At the ML-r²SCAN with HSE06 band edges level, a P<sub>F</sub> center in scandium(III) fluoride (Pm-3m, no. 221) (at the chemical potential limit most favorable to the defect) (remark: further charges may be stable) shows a formation energy with the Fermi level at midgap of 3.04 eV. At the ML-r²SCAN with HSE06 band edges level, a Ni<sub>Li</sub> center in lithium tetrafluoroaurate (C2/c, no. 15) (at the chemical potential limit most favorable to the defect) (remark: further charges may be stable) shows a formation energy with the Fermi level at midgap of 0.86 eV. According to an ML model of the study of a defect (r²SCAN+rVV10, against HSE06's band edges), a Sn<sub>Sb</sub> center in ordered AlSb<sub>0.75</sub>As<sub>0.25</sub> (P-43m, no. 215) (remark: further charges may be stable) has a defect formation energy (DFE) with E<sub>F</sub> at the center of the band gap, under defect-favoring growth conditions of 0.55 eV. At the ML-r²SCAN with HSE06 band edges level, a Vac<sub>Na</sub> center in ordered K<sub>2</sub>NaSb<sub>0.5</sub>As<sub>0.5</sub> (P-6m2, no. 187) (at the chemical potential limit most favorable to the defect) (remark: further charges may be stable) shows a formation energy with the Fermi level at midgap of 0.53 eV. According to an ML model of the study of a defect (r²SCAN, against HSE06's band edges), a Cd<sub>i</sub> center in ordered CuAlTe<sub>0.5</sub>S<sub>1.5</sub> (C2, no. 5) (remark: further charges may be stable) has a defect formation energy (DFE) with E<sub>F</sub> at the center of the band gap, under defect-favoring growth conditions of 3.07 eV. At the ML-r²SCAN+rVV10 with HSE06 band edges level, Pt vacancy in Bi2Pt3S6 (P-3m1) (in the growth that favours it most) (remark: further charges may be stable) shows a formation energy with the Fermi level at midgap of 0.70 eV. At the ML-r²SCAN+rVV10 with HSE06 band edges level, a P<sub>Si</sub> center in Cu<sub>2</sub>HgSiTe<sub>3</sub>S (Cm, no. 8) (at the chemical potential limit most favorable to the defect) (remark: further charges may be stable) shows a formation energy with the Fermi level at midgap of 1.47 eV. According to ML-r²SCAN with HSE06 band edges, a F<sub>Se</sub> center in kesterite Ag<sub>2</sub>ZnSiSe<sub>4</sub> (at the chemical potential limit most favorable to the defect) (remark: further charges may be stable) has a formation energy with the Fermi level at midgap of 1.41 eV. According to ML-r²SCAN with HSE06 band edges, a Vac<sub>O</sub> center in KCu<sub>3</sub>Zr<sub>2</sub>O<sub>6</sub> (P6<sub>3</sub>/mcm, no. 193) (at the chemical potential limit most favorable to the defect) (remark: further charges may be stable) has a formation energy with the Fermi level at midgap of 3.67 eV. At the ML model of the study of a defect (r²SCAN, against HSE06's band edges, with one trapped carrier's self-interaction removed) level, a H<sub>i</sub> center in NaYGeO<sub>4</sub> (R3, no. 146) (remark: further charges may be stable) shows a defect formation energy (DFE) with E<sub>F</sub> at the center of the band gap, under defect-favoring growth conditions of 0.51 eV. At the ML-r²SCAN with HSE06 band edges level, a La<sub>Cu</sub> center in CuGa<sub>2</sub>AsS<sub>2</sub> (I-4m2, no. 119) (at the chemical potential limit most favorable to the defect) (remark: further charges may be stable) shows a formation energy with the Fermi level at midgap of 2.57 eV. According to ML-r²SCAN with HSE06 band edges, a Sb<sub>Se</sub> center in Ag<sub>2</sub>CdSiSe<sub>2</sub>S<sub>2</sub> (C2, no. 5) (at the chemical potential limit most favorable to the defect) (remark: further charges may be stable) has a formation energy with the Fermi level at midgap of 1.29 eV. According to ML-r²SCAN with HSE06 band edges, a Li<sub>Ca</sub> center in SrCaSc<sub>2</sub>O<sub>5</sub> (P2<sub>1</sub>, no. 4) (at the chemical potential limit most favorable to the defect) (remark: further charges may be stable) has a formation energy with the Fermi level at midgap of 0.10 eV. According to ML-r²SCAN+rVV10 with HSE06 band edges, interstitial Te in Al2SnTe (P-4m2) (in the growth that favours it most) (remark: further charges may be stable) has a formation energy with the Fermi level at midgap of 2.66 eV. According to ML-r²SCAN with HSE06 band edges, a P<sub>i</sub> center in BiCu<sub>2</sub>O<sub>2</sub>(PO<sub>4</sub>) (Pnma, no. 62) (at the chemical potential limit most favorable to the defect) (remark: further charges may be stable) has a formation energy with the Fermi level at midgap of 4.75 eV. According to ML-r²SCAN with HSE06 band edges, a Eu<sub>Ca</sub> center in SrCa<sub>5</sub>O<sub>6</sub> (C2/m, no. 12) (at the chemical potential limit most favorable to the defect) (remark: further charges may be stable) has a formation energy with the Fermi level at midgap of -0.22 eV. At the ML-r²SCAN+rVV10 with HSE06 band edges level, a Vac<sub>Be</sub> center in BeAl<sub>2</sub>Se<sub>4</sub> (R-3m, no. 166) (at the chemical potential limit most favorable to the defect) (remark: further charges may be stable) shows a formation energy with the Fermi level at midgap of 0.58 eV. According to ML-r²SCAN with HSE06 band edges, a S<sub>Bi</sub> center in AgBiCuSbS<sub>4</sub> (Pmn2<sub>1</sub>, no. 31) (at the chemical potential limit most favorable to the defect) (remark: further charges may be stable) has a formation energy with the Fermi level at midgap of 1.52 eV. At the ML-r²SCAN with HSE06 band edges level, N on O's site in K2Pb(SO4)2 (R-3m) (in the growth that favours it most) (remark: further charges may be stable) shows a formation energy with the Fermi level at midgap of 2.82 eV. According to ML-r²SCAN with HSE06 band edges, F on Te's site in TeO2 (P41212) (in the growth that favours it most) (remark: further charges may be stable) has a formation energy with the Fermi level at midgap of 2.19 eV. According to ML-r²SCAN+rVV10 with HSE06 band edges, an As<sub>Te</sub> center in LaAsTe<sub>3</sub> (P2<sub>1</sub>/m, no. 11) (at the chemical potential limit most favorable to the defect) (remark: further charges may be stable) has a formation energy with the Fermi level at midgap of 0.51 eV. At the ML-r²SCAN+rVV10 with HSE06 band edges level, a Sb<sub>Te</sub> center in PtHfTeSe<sub>6</sub> (P2<sub>1</sub>/m, no. 11) (at the chemical potential limit most favorable to the defect) (remark: further charges may be stable) shows a formation energy with the Fermi level at midgap of 0.26 eV. At the ML model of the study of a defect (r²SCAN, against HSE06's band edges) level, an I<sub>Te</sub> center in Cd<sub>2</sub>OTe (I-42d, no. 122) (remark: further charges may be stable) shows a defect formation energy (DFE) with E<sub>F</sub> at the center of the band gap, under defect-favoring growth conditions of -0.75 eV. At the ML-r²SCAN with HSE06 band edges level, a H<sub>i</sub> center in KGaSi (P6<sub>3</sub>/mmc, no. 194) (at the chemical potential limit most favorable to the defect) (remark: further charges may be stable) shows a formation energy with the Fermi level at midgap of 1.06 eV.